Estimates only: a machine-learned model predicted what each named method would give, and no value below is a calculation or measurement. Some random noise has been added.

As for interstitial Al placed at the amorphous Ta0.9Nb0.1O2.5-on-Si(001) interface (remark: an idealized interface; a learned potential made the glass), the segregation energy (minimum dopant energy over interface sites minus its energy within the semiconductor) with ML-estimated r2SCAN comes out at -4.3 eV.
Here the bulk-to-interface transfer energy (dopant energy at the best interface site minus that in the semiconductor) for a single Cr interstitial at the interface that Si(001) forms with amorphous Sc0.9Hf0.1O1.55 (remark: an idealized interface; a learned potential made the glass) is given by ML-estimated r2SCAN as 0.6 eV.
If you need the segregation energy (energy change on moving the dopant from inside the semiconductor to its most stable interface site) for one Ru atom in an interstitial position at the plane of contact between TaC (rock salt) and Si(110) (remark: an idealized interface), ML-estimated r2SCAN gives -2.1 eV.
The entry for an interstitial Sc atom at the SiGe(110) face beneath a layer of Tl (remark: an idealized interface) records the ML-estimated r2SCAN segregation energy (negative when the best interface site is more stable than a site inside the semiconductor) as about -2.33 eV.
For a system consisting of an extra Au atom between lattice sites sitting between the Ti5Si3 film and the Ge(110) surface (remark: an idealized interface), the ML-estimated r2SCAN bulk-to-interface transfer energy (dopant energy at the best interface site minus that in the semiconductor) is -3.1 eV.
At the ML-estimated r2SCAN level, the interfacial dopant segregation energy for interstitial Ta at the buried interface of NbGe2-covered Si(111) (remark: an idealized interface) is about -1.7 eV.
The ML-estimated r2SCAN number for the segregation energy per atom (most stable interface position minus a position inside the semiconductor) of interstitial Na sitting between the RhBi film and the Si(001) surface (remark: an idealized interface) is about -2.61 eV.
